RbSeS4 [P-1], (1-10) surface, from the bulk band edges by ML-r²SCAN+rVV10 -> ionization potential 4.93 eV
Al2 Cd1 Gd2 Se2 Te5(110) surface [Immm], from the bulk band edges by ML-r²SCAN+rVV10 -> ionization potential 5.60 eV
Be5 Ca1 P4(001) surface [P21/c], from the bulk band edges by ML-HSE06 -> ionization potential 4.59 eV
TlCd2AuS4 [I4/m], (310) surface, from the bulk band edges by ML-r²SCAN+rVV10 -> ionization potential 5.58 eV
trirutile MgBi2O6(100) surface, from the bulk band edges by ML-HSE06 -> ionization potential 8.88 eV
Ge1 In1 Se3(0001) surface [P-31m], from the bulk band edges by ML-r²SCAN+rVV10 -> ionization potential 6.03 eV
La1 O12 S3 Sc1(01-12) surface [R-3c], from the bulk band edges by ML-HSE06 -> ionization potential 9.48 eV
Ca2 Cr1 Mg1 O6(10-1) surface [P21/c], from the bulk band edges by ML-HSE06 -> ionization potential 7.42 eV
Au1 Bi2 F12(001) surface [P-1], from the bulk band edges by ML-r²SCAN+rVV10 -> ionization potential 9.60 eV
Ba3 F12 Hg1 Nb1(01-11) surface [P-3m1], from the bulk band edges by ML-HSE06 -> ionization potential 5.77 eV
Ge1 Sr4 Te2(102) surface [I-42d], from the bulk band edges by ML-r2SCAN -> ionization potential 3.29 eV
Ce2 Cl8 H1 N1 Na6(120) surface [P-1], from the bulk band edges by ML-HSE06 -> ionization potential 4.69 eV
Mg4 O12 P6 Se1(310) surface [I-43m], from the bulk band edges by ML-HSE06 -> ionization potential 7.19 eV
Mn1 S2(100) surface [Pa-3], from the bulk band edges by ML-HSE06 -> ionization potential 5.57 eV
Ga2 O3(11-23) surface [R3m], from the bulk band edges by ML-r2SCAN -> ionization potential 7.79 eV
In6WO12 [R-3], (10-11) surface, from the bulk band edges by ML-HSE06 -> ionization potential 8.14 eV
K1 O3(010) surface [P21/c], from the bulk band edges by ML-r2SCAN -> ionization potential 5.42 eV
Ag1 Pr1 Te4(101) surface [P4/nbm], from the bulk band edges by ML-r²SCAN+rVV10 (remark: 4f levels left out) -> ionization potential 4.67 eV
Cr2 F11 K1 Sn2(101) surface [I4/mmm], from the bulk band edges by ML-r²SCAN+U -> ionization potential 4.86 eV
B2 Ba1 Hf1 O6(01-18) surface [R-3], from the bulk band edges by ML-r2SCAN -> ionization potential 6.84 eV
As2 Ba1 O8 Sr2(11-20) surface [R-3m], from the bulk band edges by ML-r2SCAN -> ionization potential 7.09 eV
Co1 Hf1 N3 Y1(001) surface [C2/m], from the bulk band edges by ML-HSE06 -> ionization potential 4.02 eV
Ba2 Cu1 O8 P2(010) surface [P21/c], from the bulk band edges by ML-r²SCAN+U -> ionization potential 5.87 eV
ordered CaZr0.5Ti0.5N2(100) surface [I41/amd], from the bulk band edges by ML-HSE06 -> ionization potential 3.67 eV
Be2 Ni1 Se4 Si1(121) surface [I-4], from the bulk band edges by ML-HSE06 -> ionization potential 5.86 eV
Br8 O2 Rb2 Se1 W1(11-1) surface [C2/m], from the bulk band edges by ML-r²SCAN+U -> ionization potential 6.57 eV
InGa2AlS6 [C2/c], (001) surface, from the bulk band edges by ML-r²SCAN+rVV10 -> ionization potential 6.50 eV
Li3Mn4CuP4 [Pccm], (010) surface, from the bulk band edges by ML-r2SCAN -> ionization potential 3.37 eV
Nb2 O11 Sr5(001) surface [C2/c], from the bulk band edges by ML-r2SCAN -> ionization potential 3.35 eV
C1 O2(001) surface [Pbcn], from the bulk band edges by ML-HSE06 -> ionization potential 9.96 eV
C12 Ga12 Ge2 Si1(001) surface [P-1], from the bulk band edges by ML-r2SCAN -> ionization potential 4.50 eV
Fe1 O6 Ta1 Ti1(001) surface [C2/m], from the bulk band edges by ML-r²SCAN+U -> ionization potential 7.17 eV